# Properties predicted by machine learning

ML-r2SCAN with HSE06 band edges run on VYO4 (Cmcm), Ti on the Y site (remark: further charges may be stable) finished: (0/+) defect level above the top of the valence band = 3.56 eV
ML-DFT (r2SCAN) run on B in the Ti matrix (T = 550 K) finished: free energy of solute segregation to grain boundaries = -0.40 eV
ML-r2SCAN+rVV10 run on monolayer GaS on Mg(0001) finished: unrelaxed separation energy per unit area = 0.21 J/m²
ML-r2SCAN+rVV10 run on CaSr3Sb2S(100) slab (Immm) finished: surface energy γ = 0.63 J/m²
ML-DFT (r2SCAN) run on TlCs3Sb2(121) slab (I4/m) finished: ionization potential (IP) = 2.59 eV
ML-DFT (r2SCAN) run on SrGe2O4 (P-1) finished: effective hole mass = 2.04 mₑ
ML-DFT (r2SCAN) run on PdBaS3(10-10) slab (P63/mmc) finished: work function = 4.01 eV
ML-DFT (r2SCAN) run on W2LiO4Br5 (P-1) finished: bulk modulus K = 17.5 GPa